1. Nd2Cu2O5 in Pbam: ML-r2SCAN (remark: 4f levels left out) estimated band-gap energy 0.90 eV
2. La3Y6Sb7As in P4/mbm, #127: ML-r2SCAN+rVV10 estimated band-gap energy 0.00 eV
3. calcium indium oxide in Fd-3m, #227, substitutional Li on the Ca site (Li_Ca): ML-HSE06 (remark: further charges may be stable) trap level Et − Ev (0/+) 0.37 eV
4. AlGaN2(10-10) contacted by Sn4As3: ML-r2SCAN with HSE06 band edges (remark: this method failed a lab check) electron Schottky barrier 1.74 eV
5. sanmartinite (zinc tungsten oxide), substitutional N on the O site (N_O): ML-r2SCAN with HSE06 band edges (remark: further charges may be stable) trap level Et − Ev (-/0) 1.79 eV
6. CaZrWO6 in P-31c, #163: ML-r2SCAN ΔHf -3.06 eV per atom
7. Ba4Tl4Ge19 in P-43n, #218, temperature: 300: ML-r2SCAN κL (avg., isotopically pure, 300 K, r2SCAN-BTE) 0.77 W/m·K
8. Ag2Pd3Cu2 in C2/m, #12: ML-r2SCAN bulk modulus 146 GPa
9. Sr2SnSeS3 in Ama2, #40, neutral S vacancy (V_S), S-rich: ML-r2SCAN+rVV10 energy of formation 1.93 eV
10. V9Si8O23F4 in P-1, #2: ML-r2SCAN+rVV10 electron band mass 0.82 m_0
11. Zr4Nb8ZnSn6Bi3 in I4/mmm, #139: ML-r2SCAN shear elastic modulus 46.3 GPa
12. CoSnCl6 in P-31c: ML-HSE06 estimated band-gap energy 3.57 eV
13. Na4SrP2 in R-3m, #166, interstitial Na (Na_i): ML-r2SCAN with HSE06 band edges (remark: further charges may be stable) trap level Et − Ev (0/+) 1.62 eV
14. amorphous 68ZrO2-23SiO2-9SrO (mol%): ML-r2SCAN with HSE06's shift (remark: a learned potential made the glass; this method failed a lab check) estimated optical gap E_opt from Tauc extrapolation 5.33 eV
15. CaPb3C in Pm-3m: ML-r2SCAN shear elastic modulus 22.6 GPa
16. NiW on an a-HfO2 substrate: ML-r2SCAN (remark: a learned potential made the glass) unrelaxed interfacial separation energy per unit area 2.43 J/m²